ML estimates.

Q: What does ML-DFT-r2SCAN give for Hf3MoC4 [Pm]?
A: The imaginary part of the interband dielectric function at 0.75 eV is 31.5.

Q: What does ML-DFT-r2SCAN give for Mg8Zn5InGa2O [Pbcm]?
A: The imaginary part of the interband dielectric function at 0.75 eV is 87.

Q: What does ML-DFT-r2SCAN give for ScNb [Pmma]?
A: The imaginary part of the interband dielectric function at 0.75 eV is 56.

Q: What does ML-DFT-r2SCAN give for Ni2V2GeSi [R3m]?
A: The imaginary part of the interband dielectric function at 0.75 eV is 16.3.

Task: estimate the ML-DFT-r2SCAN result for Th2PdPt4Sb3 [P-4m2].
Answer: imaginary part of the interband dielectric function at 0.75 eV 31.9

Q: What does ML-DFT-r2SCAN give for Ba2La6Nb12Si16AgAu3 [P3m1]?
A: The imaginary part of the interband dielectric function at 0.75 eV is 35.0.

Task: estimate the ML-DFT-r2SCAN result for TaCo8Ga2 [C2/m].
Answer: imaginary part of the interband dielectric function at 0.75 eV 55

Q: What does ML-DFT-r2SCAN give for ZrVScC [P-6m2]?
A: The imaginary part of the interband dielectric function at 0.75 eV is 41.7.

Q: What does ML-r2SCAN+rVV10 give for AuBiCu [P213]?
A: The imaginary part of the interband dielectric function at 0.75 eV is 71.

Q: What does ML-DFT-r2SCAN give for TaCoAl [P-6m2]?
A: The imaginary part of the interband dielectric function at 0.75 eV is 18.0.

Q: What does ML-DFT-r2SCAN give for Ti3NO3 [P21/m]?
A: The imaginary part of the interband dielectric function at 0.75 eV is 30.4.

Q: What does ML-DFT-r2SCAN give for Sm2Zn2C [R-3m]?
A: The imaginary part of the interband dielectric function at 0.75 eV is 37.6.

Task: estimate the ML-DFT-r2SCAN result for AgHf2S4 [Fd-3m].
Answer: imaginary part of the interband dielectric function at 0.75 eV 2.78

Task: estimate the ML-DFT-r2SCAN result for Hf4Zr8Co9RuRh2 [R-3m].
Answer: imaginary part of the interband dielectric function at 0.75 eV 43.2

Q: What does ML-DFT-r2SCAN give for Cu3ZnSi [R-3m]?
A: The imaginary part of the interband dielectric function at 0.75 eV is 61.

Task: estimate the ML-DFT-r2SCAN result for Ag2Zn2Ga5 [P-1].
Answer: imaginary part of the interband dielectric function at 0.75 eV 81

Q: What does ML-r2SCAN+rVV10 give for BaRuInSi [P4/nmm]?
A: The imaginary part of the interband dielectric function at 0.75 eV is 22.8.

Q: What does ML-DFT-r2SCAN give for Zn5InFe4 [P4/mmm]?
A: The imaginary part of the interband dielectric function at 0.75 eV is 49.9.

Q: What does ML-DFT-r2SCAN give for Au4Al [Cmmm]?
A: The imaginary part of the interband dielectric function at 0.75 eV is 52.

Q: What does ML-DFT-r2SCAN give for Y2In3W [R-3m]?
A: The imaginary part of the interband dielectric function at 0.75 eV is 33.7.

Task: estimate the ML-DFT-r2SCAN result for Sc6MnAs2 [P4/mbm].
Answer: imaginary part of the interband dielectric function at 0.75 eV 32.3

Q: What does ML-DFT-r2SCAN give for Ti3Au2Al [P4/mmm]?
A: The imaginary part of the interband dielectric function at 0.75 eV is 38.4.

Q: What does ML-DFT-r2SCAN give for PdCoSi [Pmm2]?
A: The imaginary part of the interband dielectric function at 0.75 eV is 40.4.

Task: estimate the ML-DFT-r2SCAN result for YbCu4Ga [F-43m].
Answer: imaginary part of the interband dielectric function at 0.75 eV 52

Task: estimate the ML-DFT-r2SCAN result for MoAl4C3 [P63/mmc].
Answer: imaginary part of the interband dielectric function at 0.75 eV 6.4

Q: What does ML-DFT-r2SCAN give for Ag6Zn2Ge [P-1]?
A: The imaginary part of the interband dielectric function at 0.75 eV is 69.

Task: estimate the ML-DFT-r2SCAN result for LaIr2Zn4 [P42/mnm].
Answer: imaginary part of the interband dielectric function at 0.75 eV 36.4

Q: What does ML-DFT-r2SCAN give for Sr6Ca3La3Al3Ga8 [C2]?
A: The imaginary part of the interband dielectric function at 0.75 eV is 31.4.

Task: estimate the ML-r2SCAN+rVV10 result for Co2TaSe6 [C2/m].
Answer: imaginary part of the interband dielectric function at 0.75 eV 13.1

Q: What does ML-DFT-r2SCAN give for Sc2Cu3NiAs2 [P21/m]?
A: The imaginary part of the interband dielectric function at 0.75 eV is 23.9.

Task: estimate the ML-DFT-r2SCAN result for Ba6Au5 [Immm].
Answer: imaginary part of the interband dielectric function at 0.75 eV 25.6

Task: estimate the ML-DFT-r2SCAN result for Ba3Zn2Rh4 [C2/m].
Answer: imaginary part of the interband dielectric function at 0.75 eV 27.8